ML estimates for known or invented materials (not simulated directly):

amorphous Ba0.89Ni0.11 alloy (density 2.416 g/cm³) | ML-r2SCAN+rVV10 (remark: a learned potential made the glass) | per-atom formation energy 0.03 eV/atom
4H-SiC–amorphous Nb0.8Ga0.2O2.3 interface | ML-r2SCAN with hybrid band edges (remark: a learned potential made the glass; this method failed a lab check) | conduction-band offset ΔEc (insulator relative to the semiconductor) -0.09 eV
Ge/AlAs0.875P0.125 on a (001) Ge substrate | ML-HSE06 + spin-orbit coupling (remark: this method failed a lab check) | conduction-band offset (second layer minus the first layer) -0.10 eV
aluminate sodalite Cd4Al6O12Te | ML-r2SCAN | ε_inf 3.26
Ge6 Ni6 Pd4 Pt1 Rh3 Sr3 (space group No. 44) | ML-r2SCAN | plasma frequency ωp 2.64 eV
Y3Si electrode on amorphous HfSiO4 | ML-r2SCAN (remark: a learned potential made the glass) | unrelaxed work of adhesion 3.04 J m⁻²
Mo3P on an AlN (0001) substrate | ML-r2SCAN with HSE06 band edges (remark: this method failed a lab check) | Ec − EF at the interface 2.27 eV
Ca6 N1 Pd2 (space group No. 14) | ML-r2SCAN | electron-phonon resistivity at 300 K 38.7 μΩ·cm
Pnma CoB(001) on Pnma GeSe(001), fit 4 | ML-r2SCAN+rVV10 with HSE06 band edges (remark: this method failed a lab check) | Ec − EF at the interface 0.88 eV
K0.5Ag0.5TaO3/NaTaO3 on a (001) LSAT substrate | an ML model of a dielectric-dependent hybrid + spin-orbit coupling (remark: this method failed a lab check) | valence-band offset (first layer minus the second layer) 0.82 eV
LaGaO3/BiGaO3 on NaTaO3(001) | an ML model of a dielectric-dependent hybrid + spin-orbit coupling (remark: this method failed a lab check) | valence-band offset (first layer minus the second layer) -1.10 eV
ScPt3Si2 (space group P6/mmm), (11-21) surface | ML-r2SCAN | γ_surf 1.07 J m⁻²
TaON (100) with a NdSb (100) overlayer | ML-r2SCAN+rVV10 with HSE06 band edges (remark: this method failed a lab check; 4f levels left out) | Ec − EF at the interface 0.35 eV
bilayer CrTeSe3 | ML-r2SCAN+rVV10 (remark: this method failed a lab check) | work of separation W_sep 0.333 J m⁻²
LiAg3 (space group I4/mmm), (112) surface | an ML model of the study of adsorption in HSE06 (starting from r2SCAN+rVV10's structures) | O adsorption energy (HSE06) 0.98 eV
In1 Na1 P1 (0001) surface (space group No. 164) | ML-r2SCAN | ionisation energy 2.42 eV